Approximate values from a learned model for real and hypothetical materials (not simulated directly)

When AlGa26O5PSrTi8 (001) in No. 107 is calculated with ML-RPBE, the adsorption energy of atomic chlorine at the GGA-RPBE level is -1.02 eV.

We ran ML-RPBE on Mg2Pd8Ti (001) in No. 12 and found that its adsorption energy of atomic carbon at the GGA-RPBE level is 3.01 eV.

When Fe3Pt7 (113) in No. 123 is calculated with ML-RPBE, the adsorption energy of atomic hydrogen at the GGA-RPBE level is -0.40 eV.

We ran an ML model of the study of adsorption in HSE06 (starting from r²SCAN's structures) on Ag15Mg4Sn (113) in No. 123 and found that its HSE06 adsorption energy of O is 0.53 eV.